Calculated results with some random noise added

We ran approximate HSE06 on C on O's site next to Li on Ga's site in β-Ga2O3 (remark: C_O–Li_Ga(-1) has rearranged away from the named sites) and found that its transition level above valence band (+2/-1) is 4.06 eV. We ran approximate HSE06 on a complex of Ge substituting for La and a vacant La site in hexagonal La2O3 (remark: the host may rearrange around Ge_La–v_La(-4); Ge_La–v_La(-4) may not be converged; some electrons of Ge_La–v_La(-6) may be the host's own; Ge_La–v_La(-6) may not be converged; Ge_La–v_La can rearrange into a lower defect; the host may rearrange around Ge_La–v_La(-6)) and found that its -4/-6 ionization level above the VBM is 4.78 eV. We ran approximate HSE06 on a nearest-neighbor pair of a zinc atom occupying a gallium site and zinc at a gallium site in InGaZnO4 (P2/m) (an ordered alloy) and found that its ε(-1/-2) − E_V is 0.65 eV. When the Mg-on-Al substitution and F substituting for O on neighbouring sites in α-Al2O3 is calculated with approximate HSE06, the +1/0 charge-state transition energy above the VBM is -0.08 eV. When Mg substituting for Hf directly beside the La-on-Hf substitution in polar orthorhombic HfO2 is calculated with approximate HSE06 (remark: the host may rearrange around La_Hf–Mg_Hf(+1)), the +1/0 level, VBM-referenced is 0.89 eV. We ran approximate HSE06 on a complex of Ge at an Al site and Mg replacing an Al atom in wurtzite AlN (P63mc) and found that its (0/-2) level measured from the valence band maximum is 4.76 eV. When As on N's site next to Cd on Ga's site in wurtzite GaN (P63mc) is calculated with approximate HSE06 (remark: As_N–Cd_Ga(+3) can rearrange into a lower defect; As_N–Cd_Ga can rearrange into a lower defect), the transition level above valence band (+3/+1) is 0.34 eV. When a F atom at an interstitial site beside a La atom occupying a Zr site in monoclinic ZrO2 (P21/c) is calculated with approximate HSE06 (remark: the host may rearrange around La_Zr–F_i(0)), the 0/-2 thermodynamic level (from VBM) is 1.58 eV.